# Approximate values from a learned model for real and hypothetical materials (not simulated directly)

La6GeBi2Te3 (C2/m, no. 12) by ML-r2SCAN+rVV10 => B_0 57 GPa
Tl2Ti4O9 (P-1), interstitial F, in the growth that favours it most by ML-r2SCAN with HSE06 band edges (remark: further charges may be stable) => E_form (E_F at midgap) 0.63 eV
cubic PdCu3(110)/orthorhombic K2SO4(001) interface by ML-r2SCAN+rVV10 (remark: this method failed a lab check) => W_sep 0.54 J m-2
BiAl2Se4 (P4/nnc, no. 126), nitrogen dopant on a selenium site by ML-HSE (remark: further charges may be stable) => trap level E_t − E_v (0/-) 0.63 eV
CoAl(110) on a rhombohedral oxyfluoride-structured YOF(0001) substrate by ML-r2SCAN+rVV10 with HSE06 band edges => n-SBH 2.96 eV
Ta8AlV3Rh12 (R3m, no. 160) by ML-r²SCAN => B_0 247 GPa
CeY2In6Sn3B3 (P4mm, no. 99) by ML-r²SCAN => ρ(300 K) 31.2 micro-ohm cm
fergusonite-type YVO4, native vanadium interstitial by ML-r2SCAN with HSE06 band edges (remark: further charges may be stable) => trap level E_t − E_v (+/0) 3.23 eV
(011) MoGaGe surface (Pnma, no. 62) by ML-r²SCAN => work function 4.49 eV
glassy Ta2O5-Nb2O5-ZrO2-Y2O3 (29.1 mol% ZrO2, 25.6 mol% Nb2O5 and 8.5 mol% Y2O3, balance Ta2O5) by ML-r2SCAN+rVV10 (remark: a learned potential made the glass) => modulus of elasticity 91 GPa
C4H6O6Pd (P21/c, no. 14) by ML-r2SCAN+rVV10 => ΔH_f -0.75 eV atom⁻¹
a-Sc0.6La0.4O1.5 deposited on GaN by ML-r2SCAN with hybrid band edges (remark: a learned potential made the glass; this method failed a lab check) => conduction band offset (barrier for electrons) 1.74 eV